Calculated results with some random noise added

compound; symmetry; case; theory; remark; result
wurtzite GaN; -; B on Ga's site next to Fe on Ga's site; approximate HSE06; -; binding energy (positive if they attract) (B_Ga(0) + Fe_Ga(0) → B_Ga–Fe_Ga(0)) 0.21 eV
monoclinic HfO2; P21/c; Mg on Hf's site next to Ti on Hf's site; approximate HSE06; Mg_Hf–Ti_Hf(-4) may not be converged; complex binding energy for total charge -4 -0.66 eV
Hf0.5Zr0.5O2 in hafnia's polar orthorhombic form, with Hf and Zr in alternate (001) planes; -; F occupying one O site adjacent to one Si atom in place of a host Hf atom; approximate HSE06; some electrons of Si_Hf(-2) may be the host's own; binding energy of the pair in charge state -1 0.92 eV
zinc-blende AlAs; F-43m; Be on Al's site next to interstitial H; approximate HSE06; -; neutral-state association energy 2.81 eV
β-Si3N4; -; Hf on Si's site next to Si on N's site; approximate HSE06; Hf_Si–Si_N(+4) may not be converged; energy lowering upon pairing, Hf_Si(0) + Si_N(+2) + 2 h⁺ → Hf_Si–Si_N(+4) 3.33 eV
alpha-Al2O3; R-3c; Si substituting for Al directly beside a vacant O site; approximate HSE06; Si_Al–v_O can rearrange into a lower defect; energy released by the reaction Si_Al(+1) + v_O(+2) → Si_Al–v_O(+3) -0.97 eV
c-Si; -; Al on Si's site next to B on Si's site; approximate HSE06; -; association energy for Al_Si(-1) + B_Si(-1) → Al_Si–B_Si(-2) -0.05 eV
bixbyite Y2O3; -; Al_Y-Ca_Y pair; approximate HSE06; "the host may rearrange around Al_Y–Ca_Y(+1); the host may rearrange around Ca_Y(+1)"; Fermi-level-dependent binding energy at the host's own trapped hole's level -0.04 eV
rock-salt MgO; -; Ga on the Mg sublattice as a nearest neighbour of Ga occupying one Mg site; approximate HSE06; -; energy lowering upon pairing, Ga_Mg(+1) + Ga_Mg(+1) → Ga_Mg–Ga_Mg(+2) -0.59 eV
germanium; -; single As atom replacing Ge directly beside C occupying one Ge site; approximate HSE06; -; neutral-state association energy -0.35 eV
bixbyite In2O3; -; N on O's site next to a vacancy of In; approximate HSE06; -; binding energy, neutral complex from neutral partners 3.72 eV
2H-MoS2; -; one P atom in place of a host S atom with one O atom in place of a host S atom as its nearest neighbour; approximate HSE06; -; binding energy (positive if they attract) (O_S(0) + P_S(-1) → O_S–P_S(-1)) -0.19 eV
4H-SiC; P63mc; substitutional Al on the Si site with one Sc atom in place of a host Si atom as its nearest neighbour; approximate HSE06; -; binding energy, neutral complex from neutral partners 0.28 eV
α-quartz SiO2; -; one F atom in place of a host O atom as a nearest neighbour of one Al atom in place of a host Si atom; approximate HSE06; -; energy lowering upon pairing, Al_Si(-1) + F_O(-1) → Al_Si–F_O(-2) -0.87 eV
monoclinic ZrO2; -; nearest-neighbour pair of one H atom in an interstitial position and an empty Zr lattice site; approximate HSE06; v_Zr can rearrange into a lower defect; defect-pair binding energy for v_Zr(-4) + H_i(+1) → v_Zr–H_i(-3) 2.03 eV
In0.5Ga0.5As, with In and Ga in alternate (001) planes (the real alloy is mostly random); -; C on As's site next to C on As's site; approximate HSE06; the host may rearrange around C_As–C_As(0); binding energy (positive if they attract) (between neutral defects) 0.51 eV
InGaZnO4; P2/m; Ga on Zn's site next to a vacancy of O, an ordered alloy; approximate HSE06; -; E_B (neutral) 0.49 eV
HfSiO4; I41/amd; Si vacancy paired with an extra, interstitial H atom; approximate HSE06; "the host may rearrange around v_Si–H_i(+1); v_Si(0) can rearrange into a lower defect; v_Si can rearrange into a lower defect"; association energy for v_Si(0) + H_i(+1) → v_Si–H_i(+1) 1.98 eV
β-Ga2O3; -; first-neighbour pair formed by the C-on-O substitution and substitutional C on the O site; approximate HSE06; -; binding energy for C_O(-1) + C_O(0) → C_O–C_O(-1) 2.93 eV
diamond; -; N occupying one C site as a nearest neighbour of substitutional S on the C site; approximate HSE06; -; binding energy (attraction positive) for N_C(+1) + S_C(+1) → N_C–S_C(+2) 0.42 eV
rutile GeO2; P42/mnm; Ga-on-Ge substitution and the Ga-on-Ge substitution side by side; approximate HSE06; -; reaction energy gain for Ga_Ge(-1) + Ga_Ge(0) → Ga_Ge–Ga_Ge(-1) 0.28 eV
zincite (ZnO); -; complex of the In_Zn substitutional defect and Li occupying one Zn site at nearest-neighbour separation; approximate HSE06; "a level of Li_Zn(0) may be missing; Li_Zn probably holds its hole too weakly here"; binding energy with the Fermi level at the valence band's top 0.35 eV
zinc-blende GaAs; -; first-neighbour pair formed by S on the As sublattice and substitutional As on the Ga site; approximate HSE06; -; neutral complex dissociation energy 1 eV
w-AlN; -; substitutional Zn on the Al site next to the Y_Al substitutional defect; approximate HSE06; -; binding energy associated with Y_Al(0) + Zn_Al(0) → Y_Al–Zn_Al(0) 0.11 eV